# Values estimated by a neural network for materials that may not exist (not simulated directly)

Q: What does ML-r2SCAN give for the (101) surface of SnZnCs2Se3S3 (space group P1, triclinic)?
A: The surface energy per unit area is 0.16 J m-2.